Neural-network predictions for real and hypothetical materials.

With ML-r2SCAN with HSE06 band edges, we obtain for O vacancy in NaSr2IO6 (space group P21/c) (in the growth that favours it most) (remark: further charges may be stable) a formation energy with Fermi level in mid gap of 1.40 eV. Calculations on KCe6O12 (space group R-3) with ML-GGA-PBEsol yield an estimated band gap of 0.00 eV. Calculations on Zn$_{3}$P$_{2}$ (001) covered by Sr$_{2}$ZnN$_{2}$ (001) with ML-r2SCAN+rVV10 with HSE06 band edges yield a valence offset (film less substrate) of -0.72 eV. Calculations on TaV3O7F2 (space group C2/m) with ML-r²SCAN yield an energy of formation of -2.89 eV per atom. With ML-r2SCAN+rVV10, we obtain for melt-quenched amorphous silicon aluminum boron oxynitride (Si$_{0.83}$Al$_{0.13}$B$_{0.04}$O$_{0.623}$N$_{0.861}$) (remark: a learned potential made the glass) a Young's modulus of 180 GPa. With ML-HSE06+SOC, we obtain for the Al$_{0.4375}$In$_{0.5625}$P–Ge$_{0.6875}$Si$_{0.3125}$ heterointerface (substrate: GaAs(110)) (remark: this method failed a lab check) an electron barrier from the first layer into the second of -0.18 eV. Calculations on PbOsO$_{3}$ (space group Fd$\bar{3}$m) with ML-r²SCAN yield a plasma frequency of 2.86 eV. Calculations on orthorhombic BaTiO$_{3}$ (100)/TiH$_{2}$ (101) with ML-r2SCAN+rVV10 (remark: this method failed a lab check) yield a work of separation of 1.63 J/m². Calculations on Sm2Al2Ge2Rh3 (space group Pmm2) with ML-r²SCAN yield a bulk modulus of 124 GPa. With ML-HSE, we obtain for melt-quenched amorphous Se$_{0.39}$Sb$_{0.25}$Te$_{0.2}$Si$_{0.16}$ (remark: a learned potential made the glass) an estimated gap without tail states of 1.96 eV. With ML-r2SCAN+rVV10, we obtain for melt-quenched amorphous Ge$_{0.78}$Sn$_{0.11}$Te$_{0.11}$ (remark: a learned potential made the glass) a formation energy of 0.16 eV/atom. Calculations on C$_{18}$H$_{22}$Cl$_{4}$N$_{10}$O$_{3}$Re$_{2}$ (space group C2/m) with ML-r2SCAN+rVV10 yield an energy of formation of -0.23 eV per atom.